ML-r²SCAN+rVV10 gives a (0001)-oriented surface of Ca5GeTe6 (P-3m1) an E_vac − E_VBM of 5.45 eV. ML-r²SCAN+rVV10 gives a (110)-oriented surface of chalcopyrite As2BeGe an E_vac − E_VBM of 5.31 eV. ML-r²SCAN+U gives the (111) surface of Ni2In2O5 (P-1) an E_vac − E_VBM of 5.50 eV. ML-r²SCAN+rVV10 gives a (001)-oriented surface of Ge2O7Tm2 (P4_32_12) (remark: 4f levels left out) an E_vac − E_VBM of 6.17 eV.